Within ML-HSE06 + spin-orbit coupling, the In0.5Al0.125Ga0.375P/InGaP (In fraction 0.4375) heterojunction on a (110) Ge substrate (remark: this method failed a lab check) is found to have a conduction-band edge of In0.4375Ga0.5625P above that of In0.5Al0.125Ga0.375P of -0.07 eV.
the GaAsP (P fraction 0.25)/Al0.625Ga0.375As0.4375Sb0.5625 heterojunction on a (110) GaAs substrate was studied in ML-HSE06 + spin-orbit coupling (remark: this method failed a lab check), where its conduction-band edge of Al0.625Ga0.375As0.4375Sb0.5625 above that of GaAs0.75P0.25 equals -0.06 eV.
Within ML-HSE06 + spin-orbit coupling, Al0.5Ga0.5As/In0.875Ga0.125P on GaAs(110) (remark: this method failed a lab check) is found to have a conduction-band edge of In0.875Ga0.125P above that of Al0.5Ga0.5As of -0.44 eV.
Within ML-HSE06 + spin-orbit coupling, the In0.375Ga0.625P0.375Sb0.625/Si heterojunction on a (001) Ge substrate (remark: this method failed a lab check) is found to have a conduction-band edge of Si above that of In0.375Ga0.625P0.375Sb0.625 of -0.71 eV.
Hg0.625Mg0.375S/In0.3125Al0.6875As0.5625Sb0.4375 on InAs(001) was studied in ML-HSE06 + spin-orbit coupling (remark: this method failed a lab check), where its conduction-band edge of In0.3125Al0.6875As0.5625Sb0.4375 above that of Hg0.625Mg0.375S equals 1.06 eV.
Within ML-HSE06 + spin-orbit coupling, the In0.375Ga0.625P0.125Sb0.875/InAs heterojunction on a (001) Al0.3125Ga0.6875Sb substrate (remark: this method failed a lab check) is found to have a conduction-band edge of InAs above that of In0.375Ga0.625P0.125Sb0.875 of -0.68 eV.
Within ML-HSE06 + spin-orbit coupling, the In0.875Ga0.125As0.875Sb0.125/InAlSb (In fraction 0.4375) heterojunction on a (110) CdSe substrate (remark: this method failed a lab check) is found to have a conduction-band edge of In0.4375Al0.5625Sb above that of In0.875Ga0.125As0.875Sb0.125 of 1.28 eV.
the AlGaAs (Al fraction 0.5625)/Al0.25Ga0.75As0.3125P0.6875 heterojunction on a (110) Ge substrate was studied in ML-HSE06 + spin-orbit coupling (remark: this method failed a lab check), where its conduction-band edge of Al0.25Ga0.75As0.3125P0.6875 above that of Al0.5625Ga0.4375As equals -0.10 eV.
Within ML-HSE06 + spin-orbit coupling, the In0.6875Al0.25Ga0.0625P/In0.125Al0.6875Ga0.1875As0.75Sb0.25 heterojunction on a (001) InP substrate (remark: this method failed a lab check) is found to have a conduction-band edge of In0.125Al0.6875Ga0.1875As0.75Sb0.25 above that of In0.6875Al0.25Ga0.0625P of 0.28 eV.
Within ML-HSE06 + spin-orbit coupling, the ZnCdSe (Zn fraction 0.5)/InAlP (In fraction 0.9375) heterojunction on a (001) InAs substrate (remark: this method failed a lab check) is found to have a conduction-band edge of In0.9375Al0.0625P above that of Zn0.5Cd0.5Se of 0.04 eV.
Within ML-HSE06 + spin-orbit coupling, In0.125Al0.6875Ga0.1875N/In0.125Al0.375Ga0.5N on GaN(10−10) (remark: this method failed a lab check) is found to have a conduction-band edge of In0.125Al0.375Ga0.5N above that of In0.125Al0.6875Ga0.1875N of -0.29 eV.
Within ML-HSE06 + spin-orbit coupling, the GaAs/In0.25Ga0.75As0.3125P0.6875 heterojunction on a (110) Ge substrate (remark: this method failed a lab check) is found to have a conduction-band edge of In0.25Ga0.75As0.3125P0.6875 above that of GaAs of 0.11 eV.